Surrogate-model predictions

{"compound": "hexagonal gallium mononitride", "system": "(Se_N–H_i) defect complex", "method": "ML-predicted HSE06", "remark": "shallow levels aren't counted", "(2+/0) level relative to the valence band maximum [eV]": 2.15}
{"compound": "2H-tungsten(IV) selenide", "space_group": "P6_3/mmc, No. 194", "system": "(Ga_W–Zr_W) defect complex", "method": "ML-predicted HSE06", "remark": "shallow levels aren't counted", "(-/2-) level relative to the valence band maximum [eV]": 0.97}
{"compound": "C", "space_group": "Fd-3m", "system": "As on C's site next to Au on C's site", "method": "surrogate HSE06", "remark": "shallow levels aren't counted", "(-/2-) level relative to the valence band maximum [eV]": 4.55}
{"compound": "3C-carborundum", "space_group": "F-43m, No. 216", "system": "(Al_Si–Br_C) defect complex", "method": "estimated HSE06", "remark": "shallow levels aren't counted", "(2+/+) level relative to the valence band maximum [eV]": 1.9}
{"compound": "m-hafnium(IV) oxide", "system": "(Hf_O–Li_i) defect complex", "method": "surrogate HSE06", "remark": "shallow levels aren't counted", "(+/0) level relative to the valence band maximum [eV]": 4.53}
{"compound": "alpha-quartz SiO2", "space_group": "P3221", "system": "interstitial F next to interstitial O", "method": "estimated HSE06", "remark": "shallow levels aren't counted", "(0/-) level relative to the valence band maximum [eV]": 3.04}
{"compound": "wurtzite aluminium nitride", "space_group": "P6_3mc, No. 186", "system": "(Ca_Al–Mn_Al) defect complex", "method": "ML-HSE06", "remark": "shallow levels aren't counted", "(0/-) level relative to the valence band maximum [eV]": 1.86}
{"compound": "C-type yttrium sesquioxide", "system": "(W_Y–v_Y) defect complex", "method": "ML-estimated HSE06", "remark": "shallow levels aren't counted", "(0/-) level relative to the valence band maximum [eV]": 3.25}
{"compound": "cubic MgO (magnesium monoxide)", "space_group": "Fm-3m, No. 225", "system": "(Sc_Mg–Mn_i) defect complex", "method": "estimated HSE06", "remark": "shallow levels aren't counted", "(4+/3+) level relative to the valence band maximum [eV]": 1.14}
{"compound": "monoclinic ordered Hf0.5Zr0.5O2", "space_group": "Pc, No. 7", "system": "(B_Hf–W_Hf) defect complex, an ordered alloy", "method": "ML-HSE06", "remark": "shallow levels aren't counted", "(0/-) level relative to the valence band maximum [eV]": 3.78}
{"compound": "m-zirconium(IV) oxide", "system": "(Ge_Zr–N_i) defect complex", "method": "ML-predicted HSE06", "remark": "shallow levels aren't counted", "(5+/3+) level relative to the valence band maximum [eV]": 0.42}
{"compound": "ZrSiO4", "space_group": "I41/amd", "system": "Ge on Zr's site next to I on O's site", "method": "surrogate HSE06", "remark": "shallow levels aren't counted", "(3+/2+) level relative to the valence band maximum [eV]": 0.34}
{"compound": "alpha-aluminum(III) oxide", "system": "(Te_O–v_Al) defect complex", "method": "ML-predicted HSE06", "remark": "shallow levels aren't counted", "(3+/2+) level relative to the valence band maximum [eV]": 1.63}
{"compound": "diamond-cubic germanium", "space_group": "Fd-3m, No. 227", "system": "(B_Ge–N_i) defect complex", "method": "ML-predicted HSE06", "remark": "shallow levels aren't counted", "(0/-) level relative to the valence band maximum [eV]": 0.69}
{"compound": "cubic diindium trioxide", "system": "(F_O–P_O) defect complex", "method": "surrogate HSE06", "remark": "shallow levels aren't counted", "(4+/2+) level relative to the valence band maximum [eV]": 1.4}
{"compound": "β-gallium sesquioxide", "space_group": "C2/m, No. 12", "system": "(Mg_Ga–Nb_Ga) defect complex", "method": "ML-estimated HSE06", "remark": "shallow levels aren't counted", "(0/-) level relative to the valence band maximum [eV]": 4.05}